Estimated by a model fitted to DFT

Q: What does ML-r²SCAN+rVV10 give for Im-3m Cs(100) on Pm-3m Cu3Au(100)?
A: The ideal work of separation is 1.1 J/m².

Task: estimate the ML-r²SCAN+rVV10 result for PdSi (011) on top of SnO2 (101) (remark: this method failed a lab check: work of separation).
Answer: ideal work of separation 2.1 J/m²

Task: estimate the ML-r²SCAN+rVV10 result for As2Te3 (201) on top of TbN (100).
Answer: ideal work of separation 0.6 J/m²

Q: What does ML-r²SCAN+rVV10 give for ZrSiSe (001) on top of V2Se9 (110) (remark: this method failed a lab check: work of separation)?
A: The ideal work of separation is 0.2 J/m².

Task: estimate the ML-r²SCAN+rVV10 result for I4/mcm CoSn2(101) on P63/mmc PtSn(10-10).
Answer: ideal work of separation 1.5 J/m²

Q: What does ML-r²SCAN+rVV10 give for CoSn2 (110) on top of MgSe2 (100) (remark: this method failed a lab check: work of separation)?
A: The ideal work of separation is 1.5 J/m².

Q: What does ML-r²SCAN+rVV10 give for Cu (111) on top of ScS (100)?
A: The ideal work of separation is 1.6 J/m².

Task: estimate the ML-r²SCAN+rVV10 result for Pd (110) on top of tetragonal MoO2 (101).
Answer: ideal work of separation 2.5 J/m²